A fitted model's guesses for real and hypothetical materials.

ML-r2SCAN+rVV10 run on AlN2F5 (No. 71) finished: conduction-band effective mass = 4 m_e
ML-r2SCAN+U+rVV10 run on LiMn8Tl21Cl38 (No. 12) finished: conduction-band effective mass = 0.8 m_e
ML-r2SCAN+rVV10 run on Al2Te2Se (No. 9) finished: conduction-band effective mass = 0.4 m_e
ML-DFT (r2SCAN) run on Cs(H2TeO3)(HTeO3) (No. 1) finished: conduction-band effective mass = 1.6 m_e
ML-r2SCAN+rVV10 run on Be2CdSbP (No. 36) finished: conduction-band effective mass = 0.4 m_e
ML-r2SCAN+rVV10 run on K3Ga2BSb3H3 (No. 136) finished: conduction-band effective mass = 0.3 m_e
ML-r2SCAN+rVV10 run on C13H11NOS (No. 4) finished: conduction-band effective mass = 6 m_e
ML-r2SCAN+rVV10 run on Rb2ZnTiSe4 (No. 91) finished: conduction-band effective mass = 2.2 m_e
ML-r2SCAN+rVV10 run on WSb2O8 (No. 1) finished: conduction-band effective mass = 0.6 m_e
ML-DFT (r2SCAN) run on Cs3Ba2Sc2Cl3O14 (R3m) finished: conduction-band effective mass = 1.9 m_e
ML-r2SCAN+rVV10 run on CsK2Cu4AgCl8 (I222) finished: conduction-band effective mass = 0.6 m_e
ML-DFT (r2SCAN) run on KIn3Te3As2 (Imm2) finished: conduction-band effective mass = 0.21 m_e
ML-r2SCAN+rVV10 run on Cs12Na2Sc3Br23 (No. 167) finished: conduction-band effective mass = 21 m_e
ML-r2SCAN+rVV10 run on Sr5P2OS (No. 36) finished: conduction-band effective mass = 0.3 m_e
ML-r2SCAN+U run on MnNpF6 (No. 225) finished: conduction-band effective mass = 18 m_e
ML-DFT (r2SCAN) run on Cs7Mo3O13 (No. 11) finished: conduction-band effective mass = 23 m_e